A fitted model's guesses for possibly hypothetical materials (not calculations).

single-layer phosphorene on a Ti3C2Cl2 electrode
functional: ML-r2SCAN+rVV10
unrelaxed work of separation: 0.26 J/m²

monolayer PtTe2 on VTe2
functional: ML-r2SCAN+rVV10
unrelaxed work of separation: 0.30 J/m²

single-layer PdS2 on a ZrSiTe electrode
functional: ML-r2SCAN+rVV10
unrelaxed work of separation: 0.27 J/m²

monolayer MoSSe (S side down) on HfSiS
functional: ML-r2SCAN+rVV10
unrelaxed work of separation: 0.30 J/m²

single-layer GeSe on a Pd (111) electrode
functional: ML-r2SCAN+rVV10
unrelaxed work of separation: 2.26 J/m²

single-layer h-BN on a RuAl (110) electrode
functional: ML-r2SCAN+rVV10
unrelaxed work of separation: 0.40 J/m²

single-layer MoSi2N4 on a Rh (111) electrode
functional: ML-r2SCAN+rVV10
unrelaxed work of separation: 0.55 J/m²

single-layer WS2 on a VN (100) electrode
functional: ML-r2SCAN+rVV10
unrelaxed work of separation: 0.57 J/m²